These calculated values have been blurred a little, so none is exact

crystal; system; method; remark; result
cubic Y2O3; vacancy of O next to a vacancy of Y; approximate HSE06; -; defect-pair binding energy for v_O(0) + v_Y(-3) → v_O–v_Y(-3) 0.72 eV
monoclinic HfO2; complex of Lu at a Hf site and Ti at a Hf site; approximate HSE06; -; energy gain upon Lu_Hf(+1) + Ti_Hf(+1) → Lu_Hf–Ti_Hf(+2) -0.27 eV
zinc-blende SiGe; C_Si-F_i complex, an ordered alloy; approximate HSE06; "the host may rearrange around C_Si–F_i(0); C_Si(0) can rearrange into a lower defect; F_i can rearrange into a lower defect"; binding energy of the neutral pair 0.38 eV
wurtzite GaN; nearest-neighbor pair of a missing Ga atom and Sc on the Ga site; approximate HSE06; Sc_Ga–v_Ga can rearrange into a lower defect; neutral complex dissociation energy -0.14 eV